Surrogate-model predictions

{"formula": "MnS(100)/SrO2(001) interface", "xc": "ML-predicted r2SCAN+rVV10", "interfacial work of separation [J/m2]": 1.03}
{"formula": "Ti4O5(001)/Mg2NF(001) interface", "xc": "ML-predicted r2SCAN+rVV10", "remark": "this method failed a lab check: work of separation", "interfacial work of separation [J/m2]": 2.23}